# Neural-network predictions (not calculations)

amorphous Ge44Sb47Se9 by ML-HSE06 (remark: a learned potential made the glass) -> estimated band gap E_g excluding band-tail states 1.28 eV
Zn4CrSn3S16N48 (P1) by ML-r2SCAN -> heat of formation 0.20 eV/atom
KAgBiCl₅ (C2/c), (311) surface by ML-r2SCAN -> ionisation energy 6.54 eV
CuScHf3Ge4Se12 (R3) by ML-HSE06 -> ion-clamped dielectric constant 10.1
Al₀.₂₅Ga₀.₇₅As₀.₇₅P₀.₂₅/AlGaAs (Al content 87.5%), coherently strained to (001)-oriented GaAs by ML-HSE06 + spin-orbit coupling (remark: this method failed a lab check) -> VBO (first layer − the second layer) 0.29 eV
Co-Fe-Ta glass (18 at.% Fe and 10 at.% Ta, balance Co) by ML-r2SCAN (remark: a learned potential made the glass) -> energy of formation from the elements 0.07 eV/atom
fcc Al, dilute-limit Sn incorporation by ML-r2SCAN -> ΔH_sol (elemental solute reference) 1.14 eV
scandium magnesium tantalum oxide glass (Sc₀.₆₄Mg₀.₃Ta₀.₀₆O₁.₄₁) by ML-r2SCAN (remark: a learned potential made the glass) -> form. energy -3.27 eV/atom